Ir1 O4 Sn1 (0 1 0) surface [Cmmm] / ML-BEEF-vdW, on RPBE's structures / H adsorption energy (BEEF-vdW): -1.0 eV
chalcopyrite ZnSiSb₂ (1 1 0) surface / ML-r2SCAN / r²SCAN adsorption energy of H: -0.2 eV
Ni2 Pd5 Sr1 (1 1 4) surface [I4/mmm] / an ML model of the study of adsorption in HSE06+D4 (starting from r2SCAN's structures) / adsorption energy ΔE_H calculated with HSE06+D4: -0.9 eV
Zr2Ta4S [P4/nmm], (112) surface / ML-r2SCAN / r²SCAN adsorption energy of H: -1.2 eV
Zn15PdSe15 [Pmn21], (310) surface / an ML model of the study of adsorption in HSE06 (starting from r2SCAN's structures) / S adsorption energy (HSE06): 0.5 eV
Pb2MnWO6 [Fm-3m], (331) surface / an ML model of the study of adsorption in HSE06+D4 (starting from r2SCAN's structures) / adsorption energy ΔE_H calculated with HSE06+D4: 0.0 eV
Mn2 Si2 Sr1 (0 0 1) surface [I4/mmm] / ML-RPBE / RPBE adsorption energy of OH: -1.5 eV
In5Mo3SeS6 [P-1], (-111) surface / an ML model of the study of adsorption in HSE06 (starting from r2SCAN's structures) / H adsorption energy (HSE06): 0.1 eV
Mo3N4 [P4/mmm], (103) surface / an ML model of the study of adsorption in HSE06 (starting from r2SCAN's structures) / OH adsorption energy (HSE06): -1.0 eV
Ti2TcAl [Fm-3m], (311) surface / an ML model of the study of adsorption in HSE06+D4 (starting from r2SCAN's structures) / energy of adsorption of CO from the D4-corrected HSE06 hybrid functional: -3.1 eV
K1 Nb1 S2 (1 0 1) surface [P2₁/m] / an ML model of the study of adsorption in HSE06 (starting from r2SCAN's structures) / H adsorption energy (HSE06): 0.0 eV
ZrCu4Si [F-43m], (111) surface / an ML model of the study of adsorption in HSE06+D4 (starting from r2SCAN's structures) / adsorption energy ΔE_S calculated with HSE06+D4: -2.3 eV
GaNi4SbIr3Rh3 [Fd-3m], (110) surface / ML-RPBE / RPBE adsorption energy of CO: -1.9 eV
Co5 Ga6 Mg1 (1 0 0) surface [Immm] / ML-r2SCAN / r²SCAN adsorption energy of C: 2.2 eV
tantalum disilicide (TaSi₂) [I4/mmm], (1 1 0) surface plane / ML-r2SCAN / r²SCAN adsorption energy of H: -0.4 eV
Ag12 Ca2 In5 (01-18) surface [R-3m] / ML-RPBE / RPBE adsorption energy of O: -0.4 eV
Al1 As3 In2 (1 0 0) surface [I-4m2] / an ML model of the study of adsorption in HSE06 (starting from r2SCAN's structures) / H adsorption energy (HSE06): 0.6 eV
O6 Sc1 Sn1 Ta1 (1 1 0) surface [P4₂nm] / ML-r2SCAN / r²SCAN adsorption energy of H: -0.9 eV
Si1 Sn2 Sr6 (11-21) surface [P-62m] / ML-r2SCAN / r²SCAN adsorption energy of F: -3.3 eV
GeTe [P-3m1], (0001) surface / ML-RPBE / RPBE adsorption energy of OH: 1.1 eV
Ni4Zn3Al [I4/mmm], (114) surface / an ML model of the study of adsorption in HSE06 (starting from r2SCAN's structures) / H adsorption energy (HSE06): -0.7 eV
Bi2 Ni7 Ta3 (1 1 0) surface [P-4m2] / ML-RPBE / RPBE adsorption energy of S: -1.9 eV
Ge3 Hf2 Pd3 Zr1 (1 0 0) surface [P4mm] / ML-BEEF-vdW, on RPBE's structures / BEEF-vdW adsorption energy of CO: -1.8 eV
In1 N8 Tb4 Y5 (10-10) surface [P3m1] / an ML model of the study of adsorption in HSE06 (starting from r2SCAN's structures) / N adsorption energy (HSE06): -0.7 eV